{"compound": "Fm-3m Ag(100) on F-43m GaN(110)", "method": "ML-r2SCAN+rVV10 with HSE06 band edges", "remark": "this method failed a lab check", "electron injection barrier [eV]": 1.01}
{"compound": "CsGaSb2", "space_group": "P42/mnm", "method": "ML-HSE", "predicted band gap [eV]": 0.93}
{"compound": "a-Al0.43Si0.29Mg0.21Ti0.07O1.57", "method": "an ML model of a learned potential", "density [g/cm3]": 2.70}
{"compound": "amorphous Si75Sr17Mg8 oxynitride with 14% N", "method": "ML-r²SCAN", "remark": "a learned potential made the glass", "energy of formation [eV/atom]": -2.70}